AlCuAg in Cmcm by ML-r²SCAN → interband ε2 (0.5 eV) 37
La₃CoGe₂ in Pnma by ML-r²SCAN → density 6.6 g/cm³